Surrogate-model predictions for known or invented materials (not calculations)

formula, theory, remark, W_sep [J/m2]
"Pt₃Si (111̄)/HfSe₂ (0001) interface, coincidence cell 2", ML-r²SCAN+rVV10, this method failed a lab check, 0.72
Pd₃Sn (100)/AgYTe₂ (001) interface, ML-r²SCAN+rVV10, this method failed a lab check, 1.87
"NbB (010)/BaSnO₃ (100) interface, coincidence cell 3", ML-r²SCAN+rVV10, this method failed a lab check, 3.59
CuBr (110)/Sr₂Si (100) interface, ML-r²SCAN+rVV10, this method failed a lab check, 1.50
Mo₃B₂ (100)/BeO (101̄0) interface, ML-r²SCAN+rVV10, this method failed a lab check, 1.38
BeO (101̄0)/Nb₂GaC (0001) interface, ML-r²SCAN+rVV10, this method failed a lab check, 1.89
CaCN₂ (011̄2)/BaSnO₃ (100) interface, ML-r²SCAN+rVV10, this method failed a lab check, 1.17
R-3 MgPSe3(0001) on P-6m2 GaSe(0001), ML-r²SCAN+rVV10, this method failed a lab check, 0.23
SrSb₂O₆ (112̄0)/cubic ZrO₂ (111) interface, ML-r²SCAN+rVV10, this method failed a lab check, 1.62
"SrAu₂O₄ (112)/MoP (0001) interface, coincidence cell 4", ML-r²SCAN+rVV10, this method failed a lab check, 4.92
WC (101̄0)/SrTiO₃ (100) interface, ML-r²SCAN+rVV10, this method failed a lab check, 1.19
Ir₃Si (001)/Pb₂ZrTiO₆ (110) [perovskite (100)] interface, ML-r²SCAN+rVV10, this method failed a lab check, 2.03
Ta (110)/SrTe (100) interface, ML-r²SCAN+rVV10, this method failed a lab check, 1.21
"In (101)/NbO (110) interface, coincidence cell 3", ML-r²SCAN+rVV10, this method failed a lab check, 1.67
Mg₃BN₃ (101̄0)/MoSe₂ (0001) interface, ML-r²SCAN+rVV10, this method failed a lab check, 0.44
ZrSiSe (001)/LiTl (111) interface, ML-r²SCAN+rVV10, this method failed a lab check, 0.82
TiSi₂ (021) [Cmcm]/V₂AlC (0001) interface, ML-r²SCAN+rVV10, this method failed a lab check, 4.54
BaO (100)/K₂Se₃ (110) interface, ML-r²SCAN+rVV10, this method failed a lab check, 0.34
BaO₂ (001)/SrY₂O₄ (001) interface, ML-r²SCAN+rVV10, this method failed a lab check, 0.82
Ir (110)/Zn₂PN₃ (100) interface, ML-r²SCAN+rVV10, this method failed a lab check, 2.44
TaB₂ (101̄1)/tetragonal GeO₂ (100) interface, ML-r²SCAN+rVV10, this method failed a lab check, 1.37
Fm-3m Cs2PtCl6(110) on C2/c Y2GeO5(20-1), ML-r²SCAN+rVV10, this method failed a lab check, 0.35
AgSbF₆ (110)/hexagonal MoTe₂ (0001) interface, ML-r²SCAN+rVV10, this method failed a lab check, 0.29
Ti₅Si₃ (101̄0)/Lu (101̄0) interface, ML-r²SCAN+rVV10, this method failed a lab check, 3.20
R-3m PdCoO2(01-15) on R-3m CuInO2(01-12), ML-r²SCAN+rVV10, this method failed a lab check, 1.72
HfC (100)/Si (111) interface, ML-r²SCAN+rVV10, this method failed a lab check, 2.27
R3m MoS2(0001) on P63/mmc Mg(0001), ML-r²SCAN+rVV10, this method failed a lab check, 0.64
ScPd₃ (111)/ilmenite-type CaSnO₃ (0001) interface, ML-r²SCAN+rVV10, this method failed a lab check, 1.13
Ti₂AlC (0001)/Nd₂O₂S (011̄1) interface, ML-r²SCAN+rVV10, this method failed a lab check, 2.03
LaCu₂ (101̄1)/Pt₂Ge₃ (100) interface, ML-r²SCAN+rVV10, this method failed a lab check, 2.82
TbZn (111)/PtSn (101̄0) interface, ML-r²SCAN+rVV10, this method failed a lab check, 2.80
DyCl₃ (010)/K₂S (111) interface, ML-r²SCAN+rVV10, this method failed a lab check, 0.17